crystal; functional; γ_int [J/m2]
HfGe2 on InAlAs2(110); ML-r2SCAN meta-GGA; 0.62
HfNi2Si2 on Ga2AsSb(001); ML-r2SCAN meta-GGA; 1.06
SrVO3 on top of Ge (111); ML-r2SCAN meta-GGA; -0.10
TaNi2 on top of Si (001); ML-r2SCAN meta-GGA; 0.11
Pd2B on diamond(110); ML-r2SCAN meta-GGA; 4.25
ZrGa2 on top of AlN (000-1); ML-r2SCAN meta-GGA; 2.12
K on InAlAs2(001); ML-r2SCAN meta-GGA; -0.29
Ca5Au2 on top of AlAs (110); ML-r2SCAN meta-GGA; -0.77